About these data: all values are estimated by a machine-learned model of the named method and are neither calculated nor measured. Some random noise has been added.

For substitutional Ge on the In site and a single Sb atom replacing Ga in adjacent positions in the In0.5Ga0.5As, with In and Ga in alternate (001) planes (the real alloy is mostly random) lattice, we find the surrogate HSE06 neutral-pair binding energy to be 0.3 eV.
The surrogate HSE06 prediction for the defect binding energy (pair and separate parts all uncharged, positive means bound) of an interstitial S atom trapped at the Zn monovacancy in ZnSe is 2.1 eV.
We report the surrogate HSE06 pairwise binding energy for the nearest-neighbour pair of a single Sc atom replacing Al and Ru at an interstitial site in α-Al2O3 (remark: all defects neutral) as 1.1 eV.
Evaluating the binding energy for Cl substituting for O paired with one Be atom in place of a host Al atom at nearest-neighbour distance in Al2O3 (R-3c) (remark: all defects neutral) with surrogate HSE06 gives 7.7 eV.
In the surrogate HSE06 description of the Mo adatom adjacent to a single Fe adatom in monolayer MoSe2, the complex binding energy (sum of the two neutral formation energies minus that of the neutral pair) is about 2.0 eV.
The value we adopt for the surrogate HSE06 binding energy (cost of moving the two defects far apart, all species neutral) of one Ru atom in an interstitial position and the Sb_As substitutional defect on neighbouring sites in BAs is about 0.5 eV.
We consider a pair of adjacent defects in AlN (P63mc) comprising a single H atom replacing N and Mo at a site normally held by Al, for which the surrogate HSE06 binding energy (energy released when two neutral defects form a neutral pair) is about 0.30 eV.
For the neutral-state binding energy for a single C adatom directly beside Te at a site normally held by Se in monolayer MoSe2, the surrogate HSE06 value is about 0.3 eV.
Our surrogate HSE06 estimate of the defect-pair binding energy for substitutional Sn on the Ce site and vanadium at a site normally held by Ce side by side in fluorite CeO2 (remark: all defects neutral) is 0.9 eV.
If surrogate HSE06 is used for the first-neighbour pair formed by substitutional Ag on the In site and the Zn vacancy in InGaZnO4, the resulting binding energy (separated minus paired, all defects neutral) is 0.6 eV.
For reference, the surrogate HSE06 pair dissociation energy (energy needed to split the neutral pair into isolated neutral defects) for interstitial N next to a single Sr atom replacing C in diamond is about 3.2 eV.
For one Se atom in place of a host O atom next to one Pt atom in place of a host Ti atom in rutile TiO2 (remark: all defects neutral), the pair binding energy expected from surrogate HSE06 is 0.78 eV.
Note that the surrogate HSE06 pair dissociation energy (energy needed to split the neutral pair into isolated neutral defects) for a defect pair in bixbyite Y2O3 with W at an interstitial site next to interstitial Co is about 1.9 eV.
